Estimates, from a fitted model

Columns: ML-estimated energy gap [electron volts]; ML-estimated formation enthalpy [eV/atom]; ML-estimated thermal conductivity [W/(m K)]; ML-estimated modulus of compression [gigapascals]
La$_{0.25}$Nd$_{3.75}$Ge$_3$S$_{12}$ = 2.6 -1.52 1.0 54
SrYCu0.9Li0.1Te3 = 1.4 -1.38 1.0 39.6
Na$_{0.06}$K$_{0.94}$NdSiSe$_4$ = 2.7 -1.43 0.9 24.6
P$_2$Zn$_{2.76}$Mn$_{0.24}$O$_8$ = 5.0 -2.31 2.6 72
GeS$_{0.86}$Te$_{0.14}$ = 1.2 -0.30 0.9 36.0
B1 Li3 Se3 = 3.3 -0.97 2.0 17.6
La$_{0.9}$Y$_{0.1}$Se$_3$Na$_3$ = 2.7 -1.61 1.3 33.6
MnPTe0.08Se2.92 = 2.3 -0.49 5.3 33.4
SnH$_5$CI$_{1.28}$Br$_{1.72}$N$_2$ = 2.0 -0.35 1.1 10.3
Ba4Ti3S10 (I4/mmm) = 0.50 -1.94 0.45 61
Sn$_{0.9}$Ge$_{0.1}$Se$_2$ = 1.4 -0.40 2.4 27.1
Nb$_2$Tl$_4$S$_{10.45}$Se$_{0.55}$ = 1.7 -0.57 0.69 23.1
CuW$_{0.5}$Mo$_{0.5}$O$_4$ (P-1, No. 2) = 2.1 -1.67 3.2 114
Ge5 N9 S1 Sc3 = 3.2 -0.89 9 155
As2 Bi1 Se6 Tl1 = 1.0 -0.23 0.51 30.2
Rb$_{0.99}$K$_{0.01}$NdS$_2$ = 3.6 -2.10 2.3 42.7
SrSiF$_6$ (strontium hexafluorosilicate) = 11.0 -3.81 2.7 52
Tl0.8In0.92Sn0.08Se2 = 1.7 -0.56 0.47 24.4
Bi1 Cs1 O6 Ti2 = 3.2 -2.63 1.4 75
Ge5 Mg2 O18 V4 = 2.3 -2.35 4.2 137
Mn2 O12 Rb1 V3 = 1.4 -2.22 2.4 56
Li2 Pb1 S4 Zr1 = 1.9 -1.41 1.1 48.3
Eu2 In1 Si1 Te5 = 1.1 -1.01 0.8 29.7
Al2 Ca1 Cl8 = 7.1 -2.09 1.0 13.2
SbAsTeSe$_{1.98}$S$_{0.02}$ = 0.66 -0.18 0.65 39.2
B1 Ni3 O5 = 3.0 -1.66 8.0 192
MgCu2Br6 = 2.1 -0.90 1.5 14.4
Rb6Hg2Te3Br20 = 2.2 -1.09 0.32 15.7
Cd$_{0.12}$Hg$_{0.88}$Se = 0.57 -0.28 0.75 54
Sr$_{0.05}$Mo$_{3.95}$H$_8$N$_2$O$_{13}$ = 3.4 -1.39 1.9 31.9
Rb$_{0.8}$Cs$_{0.2}$AgF$_3$ = 1.3 -1.98 6.5 44.8
Au1 P2 S6 Sc1 (P-31c, No. 163) = 1.9 -0.76 2.2 30.3